Estimates, from a fitted model

# ML-estimated highest Raman-active frequency [cm⁻¹]; ML-estimated average volume per atom [Å³/atom]; ML-estimated Debye temperature θ_D [K]
zinc chromium telluride (ZnCr2Te4) 251 25.9 216
S0.6BrO2.4 1131 18.31 179
H6Mg2PdPt3Ru 1215 10.08 291
InMoO4 838 12.37 466
magnesium silver lutetium selenide (Mg2AgLuSe4) 262 24.4 219
scandium aluminum iron oxide (Sc0.0789Al0.23Fe2.5511O4) 723 10.33 569
thulium vanadium oxide (TmVO3) 657 11.07 469
Na2PdN2 854 14.06 362
yttrium ytterbium oxide (YYbO3) (#62) 628 13.46 441
SOF2 1198 16.27 159
BiTe2Br 158 34.0 130
rubidium beryllium silver nitride (RbBe2AgN2) 1049 15.24 336
Rh6Pd3Ce2Rb6C8 1413 21.9 205
Cs2Te2.95S0.05 203 45.1 119
CaLa2GeO6 699 13.33 458
vanadium chromium tungsten oxide (VCrWO7) (#2) 1012 13.82 375
Li2SeO3 847 11.80 389
I41/amd Cu3.76Zn0.24O3 657 11.88 280
ordered Al0.25In0.75As 349 26.4 267
Te2PdI 190 28.2 164
titanium hafnium silver sulfide (Ti0.1Hf0.9Ag2S3) 364 20.4 188
calcium terbium manganese oxide (CaTb2MnO6) 666 12.04 459
Mn3Pd5 230 14.92 312
tantalum europium oxide (TaEuO4) 797 12.57 401
zinc cadmium selenide (ZnCd2Se3) 215 26.2 207
lutetium zirconium selenide (Lu2ZrSe5) (#62) 240 22.9 241
YCr3B4O12 1315 9.53 702
Mg2As1.62P0.38O7 1106 11.64 550
ClO3 1286 15.25 206
shandite-type Pb2Pd3S2 308 20.2 169
lutetium iron indium oxide (Lu4Fe3InO12) 685 11.89 423
CsFeP2S6 (#148) 612 24.7 208